Machine-learned estimates follow: all values approximate what the named method would give, and none is a calculation or measurement. Some random noise has been added.

At the surrogate HSE06 hybrid DFT level, the pair binding energy (positive if bound) for neutral pair from neutral constituents for Ti on Si's site next to interstitial Cu in 3C-SiC (F-43m) is 0.8 eV.
Surrogate r2SCAN meta-GGA puts the bulk-to-interface transfer energy (dopant energy at the best interface site minus that in the semiconductor) for the Pt2Ge (Fe2P type)/Si(111) heterointerface hosting one Mo atom in an interstitial position (remark: an idealized interface) at -2.06 eV.
The surrogate r²SCAN+rVV10 prediction for the relaxed separation work of the Al(111)/B-terminated HfB2(0001) (aluminium diboride type) junction incorporating 0.44 ML of F (remark: this method has passed no lab check, and failed one on pairs that react) is 3.26 J/m2.
In surrogate HSE06 hybrid DFT, the interstitial trapping energy (energy before capture minus energy after, neutral charge states throughout) associated with the vacancy-dopant cluster As3V in silicon-I with the Ni interstitial attached is about 2.6 eV.
Using surrogate r2SCAN meta-GGA, we find that the segregation energy per atom (most stable interface position minus a position inside the semiconductor) for an interstitial Hf atom at the interface that Si(110) forms with V3Si (A15) (remark: an idealized interface) is about -2.3 eV.
With surrogate HSE06 hybrid DFT, the binding energy (positive if they attract) (between neutral defects) for vanadium on a lattice site complexed with an interstitial vanadium atom in diamond-cubic Ge (No. 227) is 2.5 eV.
For the Bi/Si(111) interface with the Ni_i defect (remark: an idealized interface), the surrogate r2SCAN meta-GGA segregation energy (negative when the best interface site is more stable than a site inside the semiconductor) is -1.14 eV.
Surrogate r2SCAN meta-GGA predicts the interfacial work of separation for Sn(100) on B-terminated ScB2(11-21) (aluminium diboride type) with Zr at an areal density of 6.7 nm^-2 between them (remark: not checked against measurements) to be 2.37 J/m2.
If you need the vacancy-dopant cluster binding energy (amount by which the neutral cluster lies below all its isolated neutral parts) for a cluster of one P and three Ga substituted next to a vacancy in Ge, surrogate HSE06 hybrid DFT gives about 3.12 eV.
For the binding energy (> 0 is attractive) for neutral pair from neutral constituents for a strontium–molybdenum defect pair (Sr$_{W}$–Mo$_{W}$) in 2H-WS$_{2}$, the surrogate HSE06 hybrid DFT value is about 0.2 eV.
If you need the E_bind for neutral defects (energy released on pairing) for the H–Cu complex (H_Ge–Cu_i) in zinc-blende Si0.5Ge0.5 (an ordered alloy), surrogate HSE06 hybrid DFT gives 2.8 eV.
Within surrogate HSE06 hybrid DFT, the binding energy (positive if they attract) (between neutral defects) for Ag on Si's site next to interstitial C in diamond cubic Si (Fd-3m) comes to 1.9 eV.
Applied to a nitrogen-on-oxygen substitution paired with cobalt at an interstitial site (N_O–Co_i) in rutile titanium dioxide, surrogate HSE06 hybrid DFT gives the binding energy (positive if they attract) (between neutral defects) as 3.04 eV.
With the surrogate r2SCAN meta-GGA functional, the solute segregation energy (energy with the dopant at its preferred interface site less that with it in the semiconductor) for a substitutional Zn atom at the junction of TiGe2 and SiGe(100) (remark: an idealized interface) works out to -0.9 eV.
The surrogate HSE06 hybrid DFT data give the binding energy (neutral pair from neutral constituents, energy released on pairing) for the complex formed by Nb at a substitutional site and Mo at a substitutional site in Ge as 2.2 eV.
In surrogate HSE06 hybrid DFT, the binding energy (positive if they attract) (between neutral defects) associated with Bi on O's site next to S on O's site in tetragonal SrTiO3 (I4/mcm) is 0.9 eV.
Within the surrogate r2SCAN meta-GGA approximation, the segregation energy for N substituting for Si at the buried interface of TiC-covered Si(111) (remark: an idealized interface) takes the value -3.5 eV.
